Surrogate-model predictions for real and hypothetical materials (not first-principles results):

## silver bismuth selenide (#122)
ML-r²SCAN+rVV10 results
average lattice thermal conductivity κ<sub>L</sub> at 300 K without isotope scattering (Boltzmann transport equation, r2SCAN): 0.4 W m-1 K-1

## Cr<sub>2</sub>Nb<sub>2</sub>C<sub>3</sub> (#12), neutral C vacancy, at the C-rich extreme
ML-DFT-r2SCAN results
E<sub>form</sub>: 1.4 eV

## MnNiGe (P63mc), (10-12) surface
ML-DFT (LDA) results
surface energy γ: 1.8 J/m2

## amorphous 39.9La2O3·36.4GeO2·23.8TiO2
ML-DFT-r2SCAN results
remark: a learned potential made the glass
estimated bandgap with tail states: 3.8 eV

## Ba<sub>2</sub>Pt<sub>17</sub>(10-11) (#166)
ML-DFT-r2SCAN results
electron work function: 4.0 eV

## Cs<sub>2</sub>Se<sub>3</sub> (010) grown on PdTe (10-10)
ML-r²SCAN+rVV10 results
remark: this method failed a lab check
work of separation: 0.4 J/m2

## MgMn<sub>2</sub>C (#194)
ML-DFT-PBEsol results
rigidity modulus: 72 GPa

## Ag<sub>3</sub>Se<sub>4</sub>Cl (#160)
ML-HSEsol results
remark: without LO-TO splitting
top zone-centre optical mode: 274 cm^-1